Compound; Symmetry; System; Functional; Result
Zn2Sc3C; P-3m1; (10-13)-oriented surface; ML-r2SCAN; surface energy 1.47 J/m2
OsO2 on InP(110); -; -; ML-r2SCAN; interface energy -2.03 J/m²